Within ML-r2SCAN+rVV10, the calcium hexaboride-type lanthanum hexaboride (111)–CuZn(110) interface (remark: this method failed a lab check) is found to have a W_sep of 1.65 J m-2.
a-La0.55Si0.45Ox was studied in ML-r2SCAN (remark: a learned potential made the glass), where its E_form equals -3.41 eV/atom.